Estimates, from a fitted model

For each compound: ML-estimated energy gap [eV]; ML-estimated high-frequency dielectric constant; ML-estimated enthalpy of formation [eV per atom]; ML-estimated volume modulus [GPa]
BaAl2SiS6 is 4.05, 4.71, -1.50, 39.3
Rb3Al3Sn6Pb2Se20 is 1.80, 6.4, -0.74, 22.0
Nb3N5 is 1.40, 13.3, -0.96, 287
Mg₁.₆₁Ni₀.₃₉SiO₄ is 5.30, 2.77, -2.97, 149
K₂PH₅O₆ is 6.50, 2.19, -1.73, 26.9
Er₂Zn₂SiO₇ (P4̄2₁m, #113) is 5.07, 3.39, -3.08, 155
Cs2LaTe4Cu3 is 1.34, 7.4, -0.93, 29.2
Al₂Bi₄Pb₄S₁₃ (Pbam, #55) is 1.12, 10.5, -0.59, 38.0
CsRbCl2 is 8.11, 2.42, -2.27, 17.1
Al₂MgO₆Sr₂ (C2/m, #12) is 6.74, 3.07, -3.35, 125
H₀.₈RhO₂F₀.₂ is 1.72, 6.6, -1.03, 138
LaHo₃Se₆ is 1.52, 7.6, -2.14, 67
Ba₃Nb₂S₈ is 1.96, 6.6, -1.73, 41.4
Ag₂Se₆PbP₂ is 1.77, 8.8, -0.23, 31.8
SrZnGeS4 is 3.44, 4.91, -1.22, 41.8
Cd₀.₈₄Co₀.₀₀₅Hg₃.₁₆GeS₆ is 2.00, 6.8, -0.37, 40.7
PrH3 is 2.20, 8.3, -0.60, 75
Bi₁.₈Sn₁.₂S₂ is 0.54, 16.2, -0.36, 36.8
Li₆AsS₅I (F4̄3m, #216) is 2.61, 4.05, -1.11, 29.0
PbCuTeF is 1.21, 10.1, -1.02, 54
NiIn₀.₆Al₁.₄S₄ is 1.37, 6.3, -0.98, 46.3
Mg₄InAgSe₆ is 2.28, 5.3, -1.10, 48.9
Eu₀.₆Sr₀.₄Se is 2.24, 5.4, -2.33, 47.0
MnZnIn₂Se₆ is 1.80, 6.9, -0.69, 36.1